These calculated values have been blurred a little, so none is exact

Within approximate HSE06, the As_Si substitutional defect immediately neighbouring substitutional F on the C site in 4H-SiC is found to have a binding energy for As_Si(+1) + F_C(0) → As_Si–F_C(+1) of 2.23 eV.

W substituting for Hf with Sn on the Hf sublattice as its nearest neighbour in monoclinic HfO2 [P21/c] was studied in approximate HSE06, where its ε(+1/0) − E_V equals 3.88 eV.

C on O's site next to F on O's site in Hf0.5Zr0.5O2 in hafnia's polar orthorhombic form, with Hf and Zr in alternate (001) planes was studied in approximate HSE06, where its binding energy for all-neutral constituents equals 2.59 eV.

Within approximate r2SCAN, diffusing Cr interstitials, q = 0 in Al2O3 [C2/m] (θ-phase, unpaired electrons: 4) is found to have a migration enthalpy (along [0 1 0]) of 0.04 eV.

Mobile interstitial He in the 0 charge state in MoS2 [P63/mmc] (bulk 2H) was studied in approximate HSE06, where its rate-limiting migration barrier (within the (0 0 1) plane) equals 0.93 eV.

Within approximate HSE06, a C_Si substitution paired with a carbon interstitial in Si-I is found to have a transition level above valence band (0/-1) of 0.97 eV.

A single Ti atom replacing Ga immediately neighbouring Li on the Ga sublattice in β-Ga2O3 was studied in approximate HSE06, where its transition level above valence band (+1/0) equals 1.21 eV.

Within approximate r2SCAN, the +1 state of Br_int in α-quartz SiO2 is found to have a diffusion barrier (along [0 0 1]) of 0.06 eV.

Cl substituting O and migrating via a O vacancy carrying total charge +3 in LaAlO3 [R-3c] (rhombohedral) was studied in approximate r2SCAN (remark: The guest and the vacancy have formal charges of one sign, so they may repel, and be kept together only by the definition), where its migration enthalpy (in all three dimensions) equals 1.17 eV.

The Cl interstitial [-1] in BAs [F-43m] (zinc-blende) was studied in approximate HSE06, where its migration barrier (in all three dimensions) equals 1.23 eV.

Within approximate HSE06, a complex of La replacing a Zr atom and Sr on the Zr site in monoclinic ZrO2 (remark: the host may rearrange around La_Zr–Sr_Zr(0); the host may rearrange around La_Zr–Sr_Zr(-1)) is found to have a transition level above valence band (0/-1) of 0.59 eV.

Within approximate r2SCAN, Ni on Ta moving with a neighbouring V_Ta in TaN (WC-type) is found to have an energy barrier for diffusion (excluding formation) (within the (0 0 1) plane) of 3.2 eV.

Hf on the Al sublattice directly beside Ge at a site normally held by Al in wurtzite AlN was studied in approximate HSE06, where its transition level above valence band (+2/0) equals 3.82 eV.

A complex of the V_O defect and a single O vacancy at nearest-neighbour separation in InGaZnO4 [P2/m] (an ordered alloy) was studied in approximate HSE06 (remark: v_O–v_O(+4) may not be converged), where its Fermi-level-dependent binding energy at mid-gap equals -0.79 eV.

Within approximate HSE06, Ti vacancy in anatase TiO2 (remark: the host may rearrange around v_Ti(0)) is found to have a E(0/-4) − E_VBM of 2.1 eV.

C atom at an interstitial site in charge state +2 in zinc-blende GaP was studied in approximate HSE06, where its migration barrier (in all three dimensions) equals 1.35 eV.

Within approximate r2SCAN, Sb_As with a neighbouring V_As carrying total charge -1 in AlAs (zinc-blende) is found to have an energy barrier for diffusion (excluding formation) (in all three dimensions) of 2.76 eV.

Within approximate HSE06, a nearest-neighbor pair of phosphorus replacing a nitrogen atom and iron substituting for gallium in wurtzite GaN is found to have a ε(0/-1) − E_V of 2.38 eV.

The V_Ge defect and one Sb atom in place of a host Ge atom on neighbouring sites in rutile GeO2 was studied in approximate HSE06 (remark: the host may rearrange around Sb_Ge–v_Ge(0); the host may rearrange around v_Ge(-1); v_Ge can rearrange into a lower defect), where its complex binding energy, Sb_Ge(+1) + v_Ge(-1) → Sb_Ge–v_Ge(0) equals 1.17 eV.

A V_Sn vacancy beside antimony on the tin site in cassiterite (SnO2) was studied in approximate HSE06 (remark: Sb_Sn–v_Sn(+1) can rearrange into a lower defect; the host may rearrange around Sb_Sn–v_Sn(+1); the host may rearrange around Sb_Sn–v_Sn(0); Sb_Sn–v_Sn can rearrange into a lower defect), where its transition level above valence band (+1/0) equals 1.47 eV.

A Ga_In substitution paired with N substituting for O in c-In2O3 was studied in approximate HSE06, where its ε(0/-1) referenced to the valence band edge equals 2.64 eV.

A nearest-neighbor pair of substitutional Sr on the La sublattice and N at an O site in hexagonal La2O3 was studied in approximate HSE06 (remark: the host may rearrange around N_O–Sr_La(+2); the host may rearrange around N_O(+3); N_O(+3) may not be converged), where its reaction energy gain for N_O(+3) + Sr_La(-1) → N_O–Sr_La(+2) equals 0.92 eV.

Interstitial Pt in charge state +2 in CaF2 [Fm-3m] (fluorite-type) was studied in approximate HSE06, where its long-range migration barrier (in all three dimensions) equals 1.6 eV.